About these data: all values are estimated by a machine-learned model of the named method and are neither calculated nor measured. Some random noise has been added.

For the relaxed work of separation (impurity left on the energetically preferred surface) of Sb(0001) in contact with Sc2O3(110) (bixbyite structure) across an interface containing an amount of S equivalent to 1.12 ML (remark: not checked against measurements), ML-DFT-r2SCAN yields 0.3 J m-2.
Going by ML-DFT-r2SCAN, the relaxed film-substrate work of separation for Cu(111) deposited over O at a dose of 1.2e15 cm^-2 on SrO-terminated SrTiO3(001) (cubic perovskite structure) (remark: not checked against measurements) should be 0.5 J m-2.
For reference, the ML-r2SCAN+rVV10 relaxed adhesion energy (work per area to split the interface, minimized over which surface keeps the impurity) for the Al3Sc(111)/TiSi(001) (FeB structure) boundary decorated with C at a dose of 1.1e15 cm^-2 (remark: this method has passed no lab check, and failed one on pairs that react) is 2.2 J m-2.
Evaluating the separation energy per unit area (after relaxation, impurity kept on the side that minimizes the energy) for Ag(001) deposited over 4.7 O atoms per square nanometre on SnO2(110) (rutile structure) (remark: not checked against measurements) with ML-DFT-r2SCAN gives 1.1 J m-2.
We report the ML-DFT-r2SCAN work of adhesion (energy per area to part the interface into relaxed surfaces, leaving the impurity where the energy is lower) for Sc2O3(110) (bixbyite structure) covered first with B at an areal density of 8.1 nm^-2 and then with Mg(0001) (remark: not checked against measurements) as about 1.1 J m-2.
The ML-r2SCAN+rVV10 data give the work of separation for the Co(0001)/TiO2(100) (rutile structure) interface after the addition of 8.6 atoms/nm² of O (remark: this method failed a lab check: a work of adhesion's change between two substrates) as about 0.51 J m-2.
For Al2O3(0001) (corundum structure) coated with Sb(0001), with F at an areal density of 11.7 nm^-2 at the boundary (remark: not checked against measurements), ML-DFT-r2SCAN gives the relaxed work of separation as about 1.00 J m-2.
The ML-DFT-r2SCAN data give the relaxed film-substrate work of separation for a layer of In(101) on a substrate of VN(001) (rock salt structure) with Al at 4.5 atoms per nm² sandwiched between them (remark: not checked against measurements) as about 0.9 J m-2.
The predicted work of adhesion (energy per area to part the interface into relaxed surfaces, leaving the impurity where the energy is lower) for Ni(111) bonded to Ga2O3(0001) (corundum structure) with H impurities at 6.2e14 cm⁻² in between (remark: this method failed a lab check: a work of adhesion's change between two substrates), using ML-r2SCAN+rVV10, is 1.1 J m-2.
The value we adopt for the ML-DFT-r2SCAN film-substrate work of separation (including relaxation, with the impurity remaining on the surface where it is more stable) of the Cu(001)-on-CoSi(110) (FeSi structure) interface carrying N at a coverage of 0.56 ML (remark: not checked against measurements) is about 1.48 J m-2.
